Machine-learning estimates, not calculations

1. cubic NdSe(100) on top of hexagonal Ti(10-11): surrogate r2SCAN+rVV10 work of separation 2.08 J m⁻²
2. F-43m GaP(110) on R-3m Sr2NI(11-20): surrogate r2SCAN+rVV10 work of separation 0.68 J m⁻²
3. L12 VIr3(111) on top of fcc Pd(111): surrogate r2SCAN+rVV10 work of separation 4.94 J m⁻²
4. post-perovskite CaPtO3(110) on top of tetragonal ZrO2(001): surrogate r2SCAN+rVV10 work of separation 1.91 J m⁻²